## Ir2Zn3Sn5 in P4/mmm, tetragonal
ML-r2SCAN results
maximum plasma energy ħω_p: 4.8 eV

## K3MgF5 in I4/mcm, tetragonal
ML-r2SCAN results
theoretical density: 2.7 g/cm3

## La6HgGe2S14 in P3, trigonal
ML-r2SCAN results
ν of the strongest IR band: 226 cm^-1

## Ho4RhSeS2 in P2/m
ML-r2SCAN results
remark: probably metallic, and in good metals electrons carry most of the heat
minimum lattice contribution to the thermal conductivity: 0.61 W/(m·K)

## Sr2Fe3Ni in R-3m, rhombohedral
ML-r2SCAN results
density of electronic states at εF: 0.8 per eV per atom

## CaHfSO6 in P-31c, trigonal
ML-r2SCAN shifted to the HSE06 gap results
Abbe value: 54

## Sr7TaSi2N9 in P2_1/m, monoclinic
ML-r2SCAN shifted to the HSE06 gap results
Δn (long-wavelength limit): 0.05

## Na2LuMoO4(PO4) in Ibca, orthorhombic
ML-r2SCAN + spin-orbit coupling results
spin-splitting coefficient αVB: 0.000 eV Å